Estimates, from a fitted model

For each compound: ML-estimated thermal conductivity [W/(m K)]; ML-estimated enthalpy of formation [eV per atom]; ML-estimated volume per atom [Å^3]
gadolinium aluminum antimonide (GdAlSb2) = 11.7 -0.73 26.6
Mo3Se5S = 23.3 -0.82 19.77
Y0.85Dy0.15BO3 = 4.13 -3.44 11.24
H2MoSeO6 = 1.61 -1.30 12.28
samarium gallium oxide (SmGaO3) = 6.1 -3.09 11.34
MnAsIr = 4.95 -0.36 15.18
Er2Te2O7 = 1.83 -2.47 14.60
Ta9S25As = 1.87 -0.90 22.5
ordered Rb0.5Na0.5VO3 = 1.69 -2.42 15.88
Hf3Ba9Ge2Se19 = 0.52 -1.79 29.6
Ca2.63Sr0.25Fe0.09Mn0.03Al2Si3O12 = 6.1 -3.40 10.51
rubidium rhenium oxide (Rb5ReO6) = 0.95 -1.81 19.62
copper chromium tin sulfide (CuCr1.31Sn0.69S4) = 1.35 -0.71 18.26
zinc cadmium oxide (Zn0.9919Cd0.0081O) = 28.1 -1.80 12.08
K2DyI5 = 0.52 -1.64 43.3
MoO8Cl6 = 1.75 -0.58 18.81
La2Y3Al3S12 = 1.13 -2.02 21.7
Pr3MnMoBr3O7 = 1.30 -2.77 17.12
BiNdCO = 6.7 -1.43 20.0
OS = 4.33 -0.85 19.49
silver copper sulfide (Ag0.42Cu6.58S4) = 0.83 -0.25 15.80
gadolinium strontium indium oxide (Gd2.94Sr0.06In5O12) = 4.61 -2.65 13.67
SiSe1.4S0.6 (P-3m1) = 3.81 -0.67 27.4
Si3NiBi4 (I-42m) = 3.72 0.09 26.2
Cu4As3RhO13 = 3.22 -1.19 11.90
Si3NiGe4 = 28.2 -0.07 17.83
dicesium selenide (Cs2Se) = 0.78 -1.32 44.1
Zn0.504Cd0.336Be0.04Mg0.12S = 2.50 -1.01 21.4
RbAlCl4 = 0.77 -2.09 30.5
EuPd2.99S4Te0.01 = 2.29 -0.95 18.63
NIO = 2.20 0.24 24.7
lanthanum dysprosium selenide (LaDy3Se6) (P2_1/m) = 1.10 -2.14 26.2